Properties predicted by machine learning for materials that may not exist

[ML-r2SCAN+rVV10] TaNi2 (001) on a Ni2Si (100) substrate (remark: this method failed a lab check): separation work = 4.56 J m-2
[ML-r2SCAN+rVV10] I41md NbP(001) on F-43m InP(110) (remark: this method failed a lab check): separation work = 2.80 J m-2
[ML-r2SCAN+rVV10] ZnGa2O4 (110) on a RbH (110) substrate, fit 3 (remark: this method failed a lab check): separation work = 1.30 J m-2
[ML-r2SCAN+rVV10] CoPt (001) on a PbS (100) substrate, fit 3 (remark: this method failed a lab check): separation work = 1.88 J m-2
[ML-r2SCAN+rVV10] TiSi2 (021) [Cmcm] on a cubic ZrO2 (111) substrate, fit 2 (remark: this method failed a lab check): separation work = 1.03 J m-2
[ML-r2SCAN+rVV10] Fm-3m TbAs(100) on Fm-3m ScB12(111) (remark: this method failed a lab check): separation work = 2.12 J m-2
[ML-r2SCAN+rVV10] Na2Te (110) on a TiNiSn (110) substrate (remark: this method failed a lab check): separation work = 1.30 J m-2
[ML-r2SCAN+rVV10] LaBO3 (101) on an InGa3N4 (010) [wurtzite (11-20)] substrate (remark: this method failed a lab check): separation work = 1.19 J m-2